Task: estimate the ML-r²SCAN result for CaIn2As2 (space group R-3m).
Answer: Debye temperature from the mean phonon frequency 262 K

Q: What does ML-HSE give for the (100) surface of Sc2WO6 (space group P42/mnm) (from the bulk band edges)?
A: The EA is 4.69 eV.

Q: What does ML-r²SCAN give for Rh3Pt3B2 (space group C2/m)?
A: The Young's modulus of elasticity is 166 GPa.

Q: What does ML-r²SCAN give for SrLi2Cl4 (space group C2/m)?
A: The elastic stiffness C13 is 17 GPa.